# A fitted model's guesses for known or invented materials (not calculations)

ML-r2SCAN+rVV10 with HSE06 band edges run on Cr(110) on ZrO2-ended BaZrO3(001) (cubic perovskite structure) finished: electron barrier = 1.0 eV
ML-r²SCAN run on monoclinic BaIn11Ga (space group #12) finished: plasma frequency = 5.5 eV